Surrogate-model predictions for real and hypothetical materials (not calculations).

Task: estimate the ML-DFT (r2SCAN) result for fergusonite samarium niobate.
Answer: hole effective mass mp* 2.15 mₑ

Q: What does ML-r²SCAN+rVV10 with HSE06 band edges give for Fm-3m Ag(100) on P-3m1 BaMg2Bi2(0001) (remark: this method failed a lab check)?
A: The electron Schottky barrier is 0.40 eV.